Machine-learning estimates, not calculations

[ML-r²SCAN+rVV10] SrTl (100)/SrF2 (110) interface (remark: this method failed a lab check: work of separation): interface separation energy = 0.76 J m-2
[ML-r²SCAN+rVV10] LaInO3 (100) covered by Bi (0001) (remark: this method failed a lab check: a work of adhesion's change between two substrates): work of interfacial separation per unit area = 0.5 J m-2